Surrogate-model predictions

When O on C's site next to Pt on Si's site in 3C-SiC (F-43m) is calculated with ML-HSE06, the binding energy (positive if they attract) (Fermi level at the valence band's top) is 0.61 eV.
We ran ML-HSE06 on a nearest-neighbor pair of a C atom occupying an O site and an As atom occupying an O site in α-Al2O3 (R-3c) (remark: shallow levels aren't counted) and found that its ε(+3/+2) − E_V is 2.33 eV.
When N on interstitial sites [-1] in HfO2 (monoclinic) is calculated with surrogate r2SCAN, the activation energy for migration is 1.99 eV.
We ran estimated HSE06 on a single N vacancy immediately neighbouring a vacancy on the N sublattice in wurtzite GaN (remark: shallow levels aren't counted) and found that its location of ε(+2/+1) above the valence band edge is 2.4 eV.